formula, symmetry, system, functional, remark, (0/-) CTL above the VBM [eV]
TeSe5, "C2, #5", fluorine-for-selenium substitution (F_Se), ML-DD-RSH-CAM, further charges may be stable, 0.90
Cs2KNaSe2, Ibam, Se vacancy, ML-r2SCAN+rVV10 with HSE06 band edges, further charges may be stable, 3.38
BeCd2Br3Cl3, "P-1, #2", chlorine vacancy (V_Cl), ML-DD-RSH-CAM, further charges may be stable, 4.63
AgGaO2, "R-3m, #166", nitrogen-for-oxygen substitution (N_O), ML-r2SCAN with HSE06 band edges, further charges may be stable, 0.73